Surrogate-model predictions for materials that may not exist (not first-principles results).

Hf4BeSi3Ag5Au (space group P-3m1)
functional: ML-r2SCAN
resistivity ρ at 300 K: 39.8 μΩ-cm

hexagonal AlBMo₂ (space group P6₃/mmc, hexagonal)
functional: ML-PBEsol
resistivity ρ at 300 K: 21.5 μΩ-cm